NdCuTe₂(111̄) slab [P2₁/c] by ML-r²SCAN (remark: 4f levels left out) -> ionization potential 4.83 eV
BeAl3BS7 [P21212], (102) surface by ML-r²SCAN -> ionization potential 6.13 eV
TaRhO₄(100) slab [I4₁md] by ML-r2SCAN+U -> ionization potential 6.37 eV
MgHfN₂(110) slab [I4̄2d] by ML-r2SCAN+rVV10 -> ionization potential 4.33 eV
HfAs₂O₆F₂(0001) slab [P3̄m1] by ML-r²SCAN -> ionization potential 9.03 eV
K₂SnMo₃O₁₂(210) slab [P4₃32] by ML-r²SCAN -> ionization potential 6.70 eV
Mo₂Se₃O(0001) slab [P6₃/mmc] by ML-r2SCAN+rVV10 -> ionization potential 5.58 eV
NaCaP [P4/nmm], (110) surface by ML-r²SCAN -> ionization potential 3.08 eV
Sr₂PO₃N(001) slab [Pnma] by ML-r²SCAN -> ionization potential 3.41 eV
RbCu₃Te₂(111) slab [P1̄] by ML-r²SCAN -> ionization potential 3.70 eV
SrGeSe₃(421̄) slab [C2/m] by ML-r2SCAN+rVV10 -> ionization potential 5.61 eV
Ca₃TiSi₂O₉(001) slab [P1̄] by ML-r²SCAN -> ionization potential 6.24 eV
KAcS₂(310) slab [Fd3̄m] by ML-r2SCAN+rVV10 -> ionization potential 4.51 eV
LaTiSbO₆(100) slab [P4₂nm] by ML-r2SCAN+U -> ionization potential 7.33 eV
PdAu₂F₈(101) slab [P2₁/c] by ML-r²SCAN -> ionization potential 8.36 eV
Li2BeGeO4 [I-4], (100) surface by ML-r²SCAN -> ionization potential 7.02 eV
Ba₃Ca₉As₈(404̄1) slab [R3̄] by ML-r2SCAN+U -> ionization potential 3.47 eV
RbKLi₂Te₂(110) slab [P4mm] by ML-r²SCAN -> ionization potential 4.08 eV
Ba2Sc2O5 [Ima2], (011) surface by ML-r²SCAN -> ionization potential 3.89 eV
FrSiS₃(112̄) slab [Cc] by ML-r²SCAN -> ionization potential 4.89 eV
K₅AuO₂Se(212) slab [P4/mmm] by ML-r²SCAN -> ionization potential 2.19 eV
KCeGeSe₄(101̄) slab [P2₁] by ML-r2SCAN+rVV10 -> ionization potential 4.04 eV
CaAcV2CdFeO10 [C2], (20-1) surface by ML-r²SCAN -> ionization potential 5.80 eV
Zn₁₂GaAl₃As₈Te₁₀(001) slab [P2₁2₁2] by ML-r2SCAN+rVV10 -> ionization potential 5.03 eV
Ge2P2S6 [R-3], (11-20) surface by ML-r2SCAN+rVV10 -> ionization potential 5.78 eV
YWN₃(100) slab [Aem2] by ML-r²SCAN -> ionization potential 4.86 eV
Rb2UO2F4 [C2/m], (11-1) surface by ML-r2SCAN+rVV10 -> ionization potential 6.31 eV
Rb2Sn3O7 [Pnma], (100) surface by ML-r²SCAN -> ionization potential 4.25 eV
Nd(HTeO₂)(SO₄)·H₂O(110) slab [P4₁] by ML-r2SCAN+rVV10 (remark: 4f levels left out) -> ionization potential 6.87 eV
LiAg₂TaS₄(001) slab [P4̄2m] by ML-r²SCAN -> ionization potential 4.50 eV
Na₃YCl₆(110) slab [Ia3̄d] by ML-r²SCAN -> ionization potential 7.43 eV
Mg₃GaN₃(001) slab [P2/m] by ML-r²SCAN -> ionization potential 3.94 eV